Estimates for ideal, clean interfaces

film of Co2FeAl (111) [Fm-3m] on MgAg (100) [Pm-3m]
functional: ML-estimated r²SCAN+rVV10
work of separation: 2.96 J/m²